Neural-network predictions for real and hypothetical materials (not calculations):

We ran ML-r²SCAN on Ta4V2Cr5Ge3 (C2, No. 5) and found that its permittivity at 633 nm (ε2) is 30.5.
We ran ML-r²SCAN on Sr2MgCu3Sn4 (P-4m2) and found that its permittivity at 633 nm (ε2) is 9.7.
We ran ML-r2SCAN+rVV10 on BaCaMg2Bi3Pd2Pt (P-3, No. 147) and found that its permittivity at 633 nm (ε2) is 13.2.
When Sc2MgIn2 (P4/mbm, No. 127) is calculated with ML-r²SCAN, the permittivity at 633 nm (ε2) is 14.7.
When Mg4RhSe3 (Cmmm, No. 65) is calculated with ML-r2SCAN+rVV10, the permittivity at 633 nm (ε2) is 3.9.
When Ti12GaSn3 (Pmmm) is calculated with ML-r²SCAN, the permittivity at 633 nm (ε2) is 21.9.
We ran ML-r²SCAN on Mg2AgAu4Al3 (P-4m2, No. 115) and found that its permittivity at 633 nm (ε2) is 16.6.
When Ta3GeP (Cmmm, No. 65) is calculated with ML-r²SCAN, the permittivity at 633 nm (ε2) is 21.4.
When ZrSnZn3 (Fmm2, No. 42) is calculated with ML-r²SCAN, the permittivity at 633 nm (ε2) is 25.3.
We ran ML-r²SCAN on TiNiRhGe (Pmmm) and found that its permittivity at 633 nm (ε2) is 24.0.
We ran ML-r²SCAN on La3MgCdNi7 (R-3m, No. 166) and found that its permittivity at 633 nm (ε2) is 21.9.
When HfZrCSe (P63mc, No. 186) is calculated with ML-r²SCAN, the permittivity at 633 nm (ε2) is 12.4.